VTa3 (P4/mmm, No. 123) by ML-r2SCAN meta-GGA -> saturation magnetization 0.007 T
Ra3NpO6 (R-3) by ML-r2SCAN meta-GGA -> saturation magnetization 0.045 T
Hf4Te2Mo6S5O15 (Cmcm, No. 63) by ML-r2SCAN+U -> saturation magnetization 0.002 T
Sr10BaFe4Mo5O30 (P1) by ML-r2SCAN+U -> saturation magnetization 0.160 T
CsRbFeF5 (I4_1/amd, No. 141) by ML-HSE06 hybrid DFT -> saturation magnetization 0.000 T
Ta9Zn6NiMo3Pd3Rh2 (P4mm, No. 99) by ML-r2SCAN+rVV10 -> saturation magnetization 0.016 T
Ta3Ti8Mn2Al3 (Pmm2, No. 25) by ML-r2SCAN meta-GGA -> saturation magnetization 0.014 T
W18MoNS34 (P3m1, No. 156) by ML-r2SCAN+rVV10 -> saturation magnetization 0.017 T